Task: estimate the ML-DFT-r2SCAN result for AgTi/a-Al2O3, with 7 interfacial O atoms per nm² (remark: a learned potential made the glass; this method failed a lab check).
Answer: metal gate effective work function 4.26 eV

Q: What does ML-DFT-r2SCAN give for largely disordered ZnZr/a-Al2O3, with 7 interfacial O atoms per nm² (remark: a learned potential made the glass; this method failed a lab check)?
A: The metal gate effective work function is 3.84 eV.

Task: estimate the ML-DFT-r2SCAN result for crystalline TiVC2/a-ZrO2, with 2 interfacial O atoms per nm² (remark: a learned potential made the glass; this method failed a lab check).
Answer: metal gate effective work function 4.07 eV

Task: estimate the ML-DFT-r2SCAN result for crystalline Ni3AlN4/a-Al2O3 (remark: a learned potential made the glass; this method failed a lab check).
Answer: metal gate effective work function 4.13 eV

Task: estimate the ML-DFT-r2SCAN result for Sn3Zn on amorphous Al2O3 (remark: a learned potential made the glass; this method failed a lab check).
Answer: metal gate effective work function 4.22 eV

Q: What does ML-DFT-r2SCAN give for GaSi on amorphous Al2O3 (remark: a learned potential made the glass; this method failed a lab check)?
A: The metal gate effective work function is 4.04 eV.

Q: What does ML-DFT-r2SCAN give for BaMo on amorphous Al2O3 (remark: a learned potential made the glass; this method failed a lab check)?
A: The metal gate effective work function is 3.28 eV.

Task: estimate the ML-DFT-r2SCAN result for CrW on amorphous HfO2 with 7 O/nm² between them (remark: a learned potential made the glass; this method failed a lab check).
Answer: metal gate effective work function 4.42 eV